Output of a DFT surrogate for real and hypothetical materials (not calculations).

When a WC-type ZrTe(10-11)/cubic TmMg(110) junction is calculated with ML-r²SCAN+rVV10 (remark: this method failed a lab check), the interface separation energy is 2.06 J/m². We ran ML-r²SCAN+rVV10 on an orthorhombic Pd3S(001)/hexagonal NaO(10-10) junction, lattice match 2 (remark: this method failed a lab check) and found that its interface separation energy is 1.38 J/m². We ran ML-r²SCAN+rVV10 on a B2 PrMg(111)/trigonal CaMg2As2(0001) junction, lattice match 2 (remark: this method failed a lab check) and found that its interface separation energy is 1.43 J/m². We ran ML-r²SCAN+rVV10 on a cubic Cu3Au(100)/orthorhombic AlGaN2(100) [wurtzite (11-20)] junction (remark: this method failed a lab check) and found that its interface separation energy is 2.22 J/m². When R-3m SrCN2(01-12) on I41/amd YPO4(100) is calculated with ML-r²SCAN+rVV10 (remark: this method failed a lab check), the interface separation energy is 1.02 J/m². We ran ML-r²SCAN+rVV10 on R-3 Pd20Te7(10-11) on F-43m BAs(111)A, fit 4 (remark: this method failed a lab check) and found that its interface separation energy is 2.40 J/m². When a cubic GeTe(111)/cubic PbSe(111) junction is calculated with ML-r²SCAN+rVV10 (remark: this method failed a lab check), the interface separation energy is 0.57 J/m². When a tetragonal CuAu(101)/tetragonal AgLaOS(001) junction is calculated with ML-r²SCAN+rVV10 (remark: this method failed a lab check), the interface separation energy is 1.57 J/m². We ran ML-r²SCAN+rVV10 on P6/mmm MgB2(10-11) on Pnna GeAsSe(001) (remark: this method failed a lab check) and found that its interface separation energy is 0.94 J/m². We ran ML-r²SCAN+rVV10 on a C49 ZrSi2(010)/kesterite Cu2ZnSnS4(100) junction (remark: this method failed a lab check) and found that its interface separation energy is 2.13 J/m². When a hexagonal MoN(10-10)/hexagonal Ho(10-11) junction, lattice match 2 is calculated with ML-r²SCAN+rVV10 (remark: this method failed a lab check), the interface separation energy is 3.89 J/m². When Pm-3n V3Sb(100) on Fm-3m ErSb(100) is calculated with ML-r²SCAN+rVV10 (remark: this method failed a lab check), the interface separation energy is 2.04 J/m².